ML estimates for real and hypothetical materials (not simulated directly):

At the ML-DFT-r2SCAN level, cubic Ca12MgCu6 (Im-3) shows a predicted band gap of 0.00 eV.
At the ML-DFT-r2SCAN level, ZrMnIn2Bi2S7 (I-42m) shows a predicted band gap of 0.46 eV.
According to ML-r2SCAN+rVV10, monoclinic SnPbSe3 (C2) has a predicted band gap of 1.18 eV.
According to ML-DFT-r2SCAN, monoclinic Ba2Au6SnBi (Pm) has a predicted band gap of 0.00 eV.